However they are worded, all statements below give machine-learned estimates of the named method's results, not calculations or measurements. Some random noise has been added.

The complex binding energy (sum of the two neutral formation energies minus that of the neutral pair) that estimated HSE06 assigns to the 1NN complex of Te on the Ge sublattice with Fe substituting for Ge in germanium is 2.15 eV.
Method: estimated HSE06; property: neutral binding energy (referenced to the two isolated neutral defects, positive if pairing is favoured); structure: Re on the Si sublattice and the Si monovacancy in adjacent positions in the 4H-SiC lattice; value: 1.8 eV.
The predicted relaxed work of separation for TiN(001) in contact with molybdenum disilicide-type WSi2(001) across an interface containing an amount of O equivalent to 0.20 ML (remark: this method has passed no lab check, and failed one on pairs that react), using estimated r2SCAN+rVV10, is about 2.4 J/m2.
For a complex of the C_Si substitutional defect and an extra Zr atom between lattice sites at nearest-neighbour separation in SiGe (F-43m), we find the estimated HSE06 pair stabilization energy (energy saved by combining two neutral defects into a neutral complex) to be 0.4 eV.
Using estimated HSE06, we find that the incremental interstitial binding energy for an interstitial Cu atom added to a vacancy with one As on neighbouring lattice sites in silicon (remark: all defects neutral) is 4.1 eV.
